Surrogate-model predictions

Pm-3n V3Ge(110) on P6/mmm VB2(10-12) was studied in ML-predicted r2SCAN+rVV10, where its work of separation per unit area equals 5.5 J/m2. the hexagonal Pd₂Si (0001)/tetragonal ZrO₂ (101) interface was studied in ML-predicted r2SCAN+rVV10 (remark: this method failed a lab check: work of separation), where its work of separation per unit area equals 1.2 J/m2. the monoclinic CuAl (10-1)/rhombohedral RbLaO₂ (10-14) interface was studied in ML-predicted r2SCAN+rVV10 (remark: this method failed a lab check: work of separation), where its work of separation per unit area equals 1.4 J/m2. Fm-3m HfB12(100) on P63/mmc Co(0001) was studied in ML-predicted r2SCAN+rVV10, where its work of separation per unit area equals 4.8 J/m2. the tetragonal TiH₂ (101)/trigonal Ta₂C (10-10) interface was studied in ML-predicted r2SCAN+rVV10, where its work of separation per unit area equals 4.7 J/m2. the tetragonal Nb₄N₅ (100)/rhombohedral LiPb (10-11) interface was studied in ML-predicted r2SCAN+rVV10, where its work of separation per unit area equals 1.8 J/m2. the orthorhombic Nb₂B₃ (010)/cubic ScPt (110) interface was studied in ML-predicted r2SCAN+rVV10, where its work of separation per unit area equals 3.4 J/m2. Within ML-predicted r2SCAN+rVV10, the tetragonal SrNb₄O₆ (001)/tetragonal CaHI (001) interface (remark: this method failed a lab check: work of separation) is found to have a work of separation per unit area of 0.7 J/m2.